Learned estimates of DFT results for possibly hypothetical materials (not simulated directly).

NiSi(011)/TeO<sub>2</sub>(110) interface by ML-r2SCAN+rVV10 (remark: this method failed a lab check) → work of separation 1.91 J/m²